Estimates, from a fitted model

compound | ML-estimated elastic constant c12 [gigapascals]
Co2.95Mn1.05 = 150
KCl0.52Br0.48 = 7.3
BeP2 = 48
Fe0.47Mn0.53 = 90
Ga2Ni2DyC (I4/mmm, No. 139) = 110
Pr5Tl3 = 38
LuAu4 = 110